## Yb3Al5O12 in Pmna
ML-r²SCAN results
m<sub>h</sub>*: 16 m_0

## CaPdHg in P-62m
ML-r²SCAN results
room-temperature resistivity: 20 μΩ-cm

## monoclinic Ba<sub>13</sub>Pd<sub>2</sub>Rh<sub>2</sub>W<sub>5</sub> in Cm
ML-r2SCAN, from the Fermi surface results
average unscreened plasma frequency: 1.5 eV

## crystalline Zr<sub>3</sub>TaN<sub>4</sub>/a-ZrO<sub>2</sub>
ML-r²SCAN results
remark: a learned potential made the glass; this method failed a lab check
effective metal work function: 3.7 eV

## Y3ONS2 in P-1, Y migration by the vacancy mechanism, charge: 1, path: the easiest
ML-r2SCAN on a learned potential's paths results
migration energy: 2.1 eV

## K6Na2BeHgAs4 in P21/c
ML-r²SCAN results
ε<sub>∞</sub>: 5.6

## a-Al<sub>0.61</sub>Si<sub>0.39</sub>O<sub>x</sub>N<sub>y</sub> (N/(N+O) = 0.11)
ML-r2SCAN with HSE06's shift results
remark: a learned potential made the glass; this method failed a lab check
estimated Tauc bandgap E<sub>g</sub>: 5.7 eV

## orthorhombic BaGeSe<sub>4</sub>Zn in Ama2
ML-r2SCAN and r2SCAN+rVV10 results
ε<sub>s</sub>: 9

## orthorhombic GaS<sub>3</sub>Sc in Pnma
ML-HSE06 results
ε<sub>∞</sub>: 5.4

## monoclinic As<sub>2</sub>BiHfNa<sub>5</sub> in P2<sub>1</sub>/m, temperature: 300
ML-r²SCAN results
directionally averaged lattice thermal conductivity κ<sub>l</sub> at room temperature for a monoisotopic composition (Peierls–Boltzmann equation, r2SCAN): 0.7 W/(m·K)

## tetragonal Ca<sub>5</sub>Co<sub>10</sub>Ge<sub>4</sub>Si<sub>6</sub> in I4/mmm
ML-r²SCAN results
α<sub>V</sub>/3 at room temperature: 11 ppm/°C

## MoTe<sub>2</sub> monolayer–a-Ge<sub>0.9</sub>Lu<sub>0.1</sub>O<sub>1.95</sub> interface
ML-r2SCAN with hybrid band edges results
remark: a learned potential made the glass; this method failed a lab check
conduction band offset (CBO, barrier for electrons): 0.1 eV

## Ta3Ge6CN3 in Amm2
ML-r²SCAN results
heat of formation: -0.4 eV per atom

## tetragonal MgC<sub>2</sub> (magnesium dicarbide) in P4<sub>2</sub>/mnm
ML-r²SCAN results
B<sub>0</sub>: 82 GPa

## orthorhombic As<sub>2</sub>Ca<sub>2</sub>Cd in Ibam
ML-r²SCAN results
CBM effective mass: 0.4 m_0

## tetragonal CaGa<sub>6</sub>Ir<sub>4</sub> in I-42m, (102)-oriented surface
ML-r²SCAN results
WF: 4.1 eV

## triclinic Li<sub>3</sub>Mg<sub>2</sub>S<sub>13</sub>Se<sub>2</sub>Y<sub>3</sub>Zn<sub>7</sub> in P1
ML-r²SCAN results
estimated E<sub>gap</sub>: 2.5 eV

## a-As<sub>25</sub>Sb<sub>17</sub>Se<sub>26</sub>Te<sub>32</sub>
an ML model of a learned potential results
density (d): 5.2 g/cc

## SrGaSbO5 in P-1
ML-r²SCAN results
ε<sub>∞</sub>: 3.5

## a-Sb<sub>11</sub>Se<sub>89</sub>
an ML model of a learned potential results
density (d): 4.4 g/cc

## triclinic Bi<sub>2</sub>CoFe<sub>3</sub>MgO<sub>10</sub> in P-1
ML-r2SCAN and HSE06 results
ε<sub>s</sub>: 21

## rhombohedral CdCeN<sub>2</sub> in R-3m, neutral vacancy on the N sublattice (V<sub>N</sub>), N-rich
ML-r²SCAN results
defect formation energy: 1.3 eV

## orthorhombic Ga<sub>4</sub>LaNaS<sub>8</sub> in Fddd, Cu substitutional on Ga (Cu<sub>Ga</sub>)
ML-HSE06 results
remark: further charges may be stable
acceptor level (-1/0) above E<sub>v</sub>: 0.8 eV

## V<sub>3</sub>Sb(100) on a BaNbO<sub>3</sub>(111) substrate
ML-r2SCAN+rVV10 results
remark: this method failed a lab check
interface separation energy: 3.1 J/m2